Machine-learning estimates, not calculations

{"formula": "PaIr3 (100)/Ca2AsI (10-14)", "xc": "ML-r²SCAN+rVV10", "remark": "this method failed a lab check: work of separation", "interfacial work of separation [J m-2]": 2.07}
{"formula": "Ba2Nb5O9 (001)/Ga4GeO8 (001)", "xc": "ML-r²SCAN+rVV10", "remark": "this method failed a lab check: work of separation", "interfacial work of separation [J m-2]": 1.48}
{"formula": "P-6m2 ZrTe(11-20) on I-42d CuInSe2(101)", "xc": "ML-r²SCAN+rVV10", "remark": "this method failed a lab check: work of separation", "interfacial work of separation [J m-2]": 1.24}
{"formula": "ZrIr3 (100)/AuSn4 (010)", "xc": "ML-r²SCAN+rVV10", "interfacial work of separation [J m-2]": 3.76}
{"formula": "P6/mmm CoSn(10-10) on Pnma CsPbBr3(010)", "xc": "ML-r²SCAN+rVV10", "remark": "this method failed a lab check: work of separation", "interfacial work of separation [J m-2]": 0.85}
{"formula": "InTe (100)/Sb2Te3 (0001)", "xc": "ML-r²SCAN+rVV10", "remark": "this method failed a lab check: work of separation", "interfacial work of separation [J m-2]": 0.31}
{"formula": "CuAu3 (100)/ScS (100)", "xc": "ML-r²SCAN+rVV10", "interfacial work of separation [J m-2]": 1.65}
{"formula": "Sm (0001)/Ho2O2Se (0001)", "xc": "ML-r²SCAN+rVV10", "remark": "this method failed a lab check: work of separation", "interfacial work of separation [J m-2]": 2.24}
{"formula": "R-3m NaYS2(10-14) on Pm-3m ScF3(100)", "xc": "ML-r²SCAN+rVV10", "interfacial work of separation [J m-2]": 0.87}
{"formula": "interface between Ti (0001) and rock salt-structured NbN (110)", "xc": "ML-r²SCAN+rVV10", "remark": "this method has passed no lab check, and failed one on pairs that react", "interfacial work of separation [J m-2]": 4.63}
{"formula": "TbHg (100)/LaTe (100)", "xc": "ML-r²SCAN+rVV10", "interfacial work of separation [J m-2]": 1.5}
{"formula": "Fm-3m SrO(100) on Cmcm La3TaO7(001)", "xc": "ML-r²SCAN+rVV10", "interfacial work of separation [J m-2]": 1.67}
{"formula": "CoSn2 (101)/Ba4Ta2O9 (10-10)", "xc": "ML-r²SCAN+rVV10", "remark": "this method failed a lab check: work of separation", "interfacial work of separation [J m-2]": 0.38}
{"formula": "Nb4AlC3 (0001)/BaSnO3 (110)", "xc": "ML-r²SCAN+rVV10", "remark": "this method failed a lab check: work of separation", "interfacial work of separation [J m-2]": 3.19}
{"formula": "Pt2B (10-10)/TiRu (110)", "xc": "ML-r²SCAN+rVV10", "interfacial work of separation [J m-2]": 4.84}
{"formula": "YNi2 (111)/LaCu2 (0001)", "xc": "ML-r²SCAN+rVV10", "interfacial work of separation [J m-2]": 2.94}